Calculated results with some random noise added

When Be on Si's site next to Ge on Si's site in 4H-SiC is calculated with approximate HSE06, the binding energy (positive if they attract) (between neutral defects) is 0.04 eV.
When an Y_Al substitution beside La in place of one Al atom in α-Al2O3 is calculated with approximate HSE06, the transition level above valence band (+2/+1) is 0.67 eV.
We ran approximate r2SCAN on P interstitial carrying total charge -1 in HfO2 in P21/c (monoclinic) and found that its migration energy (within the (1 0 0) plane) is 1.86 eV.
When the Te_Si-C_i pair in diamond cubic Si is calculated with approximate HSE06 (remark: the host may rearrange around Te_Si–C_i(0)), the neutral binding energy is 2.3 eV.